Task: estimate the ML-r2SCAN+rVV10 result for the As(01-12)/1L MoSi2N4 junction.
Answer: energy per unit area to separate the interface into unrelaxed slabs 0.32 J/m2